{"formula": "Ba₂In₂Bi₃", "sg": "C2/m, monoclinic", "xc": "ML-DFT-r2SCAN", "lowest plasma frequency [eV]": 0.71}
{"formula": "Ca7ScCu4Ge11", "sg": "I-4m2", "xc": "ML-DFT-r2SCAN", "wavelength (dip in reflectance) [nm]": 475}
{"formula": "KFe2S3", "sg": "Cmcm", "case": "(001) surface, from the bulk band edges", "xc": "ML-r²SCAN+rVV10", "electron affinity [eV]": 3.90}
{"formula": "KBOF₂", "sg": "P2₁/c, monoclinic", "xc": "ML-DFT-r2SCAN", "electronic polarisability [Å³ per formula unit]": 4.10}